Zn3AlCl9 (Cc) / ML-DFT (r2SCAN) / electron DOS effective mass 0.49 m₀
BaZnNiF7 (C2) / ML-r2SCAN+U / electron DOS effective mass 7.7 m₀
KTl2TmCl6 (R3) / ML-r2SCAN+rVV10 / electron DOS effective mass 2.9 m₀
Ca7TiBi7Te14F11 (P-1) / ML-r2SCAN+rVV10 / electron DOS effective mass 1.39 m₀
Ba4CdRe2O12 (R-3m) / ML-DFT (r2SCAN) / electron DOS effective mass 4.3 m₀
Ba3Ti4Ta4O21 (C2/c) / ML-DFT (r2SCAN) / electron DOS effective mass 2.15 m₀
Hf4PuO10 (I4/mmm) / ML-DFT (r2SCAN) / electron DOS effective mass 9.7 m₀
NaBi5S8 (P1) / ML-DFT (r2SCAN) / electron DOS effective mass 0.85 m₀